Estimates, from a fitted model

Columns: ML-estimated c lattice parameter [ångströms]; ML-estimated highest phonon frequency [cm-1]
hexagonal AgSe7SiY3 (P6_3, hexagonal) | 6.1 410
LaCo3B4O12 (R32) | 9.4 1300
rhombohedral Na0.47Bi0.47Sr0.06Ti0.98V0.02O3 (R3c, rhombohedral) | 11.7 830
tetragonal Ge6Ir4Pr (I-42m, tetragonal) | 8.4 290
tetragonal CuNb6 (I4/mcm, tetragonal) | 7.6 260
hexagonal B7K2Ni12 (P-6, hexagonal) | 5.5 640
rhombohedral Mo9O36Pr4Zn6 (R3c, rhombohedral) | 9.2 900
trigonal Ba0.872Sr0.147Ca0.4915Mn0.4915C2O6 (P321, trigonal) | 12.9 1500
tetragonal C4Cl5Fe2O4 (I4/m, tetragonal) | 7.8 1500
trigonal Ba3SeTe2 (P-3m1, trigonal) | 10.7 130
tetragonal AgNaS4Y2 (I-42d, tetragonal) | 9.5 310
tetragonal O5PdSrTb2 (P4/mbm, tetragonal) | 5.8 690
SrPdNiP2 (I4/mmm) | 10.2 350
BaCoSi (P6/mmm) | 8.2 400
hexagonal SmSnV2 (P6_3/mmc, hexagonal) | 9.1 250
tetragonal CdGeRb2Te4 (I-42m, tetragonal) | 8.1 230